RbLiZrBr6 (P-31c) / ML-r²SCAN+rVV10 / effective mass of a hole (m*_h): 9.2 m₀